Estimated by a model fitted to DFT

- Fm-3m TaC(100) on P4/mmm CuAu(101): ML-predicted r2SCAN+rVV10 work per unit area to separate the interface into two free surfaces 2.1 J/m²
- CoGe₂ (110) [Cmce] on Cr (110) [Im-3m]: ML-predicted r2SCAN+rVV10 work per unit area to separate the interface into two free surfaces 3.84 J/m²
- BaMgF₄ (010) [Cmc2₁] on RbAu (100) [Pm-3m]: ML-predicted r2SCAN+rVV10 work per unit area to separate the interface into two free surfaces 0.43 J/m²
- Fm-3m TbAs(100) on Cmcm LaRh(111): ML-predicted r2SCAN+rVV10 work per unit area to separate the interface into two free surfaces 1.65 J/m²
- MoO₂ (100) [P4₂/mnm] on NbGe₂ (10-10) [P6₂22]: ML-predicted r2SCAN+rVV10 work per unit area to separate the interface into two free surfaces 1.67 J/m²
- YGe₃ (010) [Cmcm] on K (100) [Im-3m]: ML-predicted r2SCAN+rVV10 work per unit area to separate the interface into two free surfaces 1.31 J/m²
- W₂B (211) [I4/mcm] on Au (100) [Fm-3m]: ML-predicted r2SCAN+rVV10 work per unit area to separate the interface into two free surfaces 3.31 J/m²
- SrMg (100) [Pm-3m] on Zr₂Ni (101) [I4/mcm]: ML-predicted r2SCAN+rVV10 work per unit area to separate the interface into two free surfaces 2.17 J/m²
- TaB₂ (10-11) [P6/mmm] on Ti₃Al (10-10) [P6₃/mmc]: ML-predicted r2SCAN+rVV10 work per unit area to separate the interface into two free surfaces 4.12 J/m²
- GeSe (100) [Pnma] on SrH₂ (100) [Pnma]: ML-predicted r2SCAN+rVV10 work per unit area to separate the interface into two free surfaces 0.64 J/m²
- TiN (100) [Fm-3m] on K (100) [Im-3m]: ML-predicted r2SCAN+rVV10 work per unit area to separate the interface into two free surfaces 0.4 J/m²
- InS (101) [Pnnm] on ZrO₂ (111) [Fm-3m]: ML-predicted r2SCAN+rVV10 work per unit area to separate the interface into two free surfaces 0.75 J/m²
- Pb(001) on MoO2(−101) (tugarinovite structure): ML-predicted r2SCAN+rVV10 (remark: this method has passed no lab check, and failed one on pairs that react) reversible work per unit area to separate the interface into two free surfaces 0.58 J/m²
- ScNbO₄ (010) [P2/c] on Sr₂B₂O₅ (100) [P2₁/c]: ML-predicted r2SCAN+rVV10 work per unit area to separate the interface into two free surfaces 0.82 J/m²
- Cr₂AlC (0001) [P6₃/mmc] on Ti₃InN (100) [Pm-3m]: ML-predicted r2SCAN+rVV10 work per unit area to separate the interface into two free surfaces 4.41 J/m²
- interface between Cu (001) and C-terminated Ti₃AlC (111): ML-predicted r2SCAN+rVV10 (remark: this method has passed no lab check, and failed one on pairs that react) reversible work per unit area to separate the interface into two free surfaces 3.48 J/m²